Every entry in this file is a machine-learned estimate of what the listed functional would return, not a calculated or measured result. Some random noise has been added.

Estimated r2SCAN | a layer of Cu(111) on a substrate of NiGe(011) (MnP structure) with a sheet density of 7.0e14 O atoms per cm² sandwiched between them (remark: not checked against measurements) | relaxed adhesion energy (work per area to split the interface, minimized over which surface keeps the impurity) | 1.74 J/m²
Estimated HSE06 pair dissociation energy (energy needed to split the neutral pair into isolated neutral defects) for La at a site normally held by Al adjacent to the Te_O substitutional defect in α-Al2O3: 1.18 eV.
[estimated r2SCAN+rVV10] The relaxed separation work (lower of the values for leaving the impurity on the film or on the substrate) for the Mo(110)/Sr-ended orthorhombic perovskite-type SrZrO3(101) interface after the addition of 1.00 ML of S (remark: this method failed a lab check: a work of adhesion's change between two substrates) is about 0.7 J/m2.
The estimated r2SCAN value of the best-site segregation energy (interface minus semiconductor interior) for one Fe atom in an interstitial position at the plane of contact between Yb (fcc) and Si(111) (remark: an idealized interface) is -1.7 eV.
The entry for Al(111) in contact with B-ended aluminium diboride-type AlB2(0001) across an interface containing Cr at a coverage of 0.85 ML (remark: this method has passed no lab check, and failed one on pairs that react) records the estimated r2SCAN+rVV10 film-substrate work of separation (including relaxation, with the impurity remaining on the surface where it is more stable) as 4.43 J/m2.
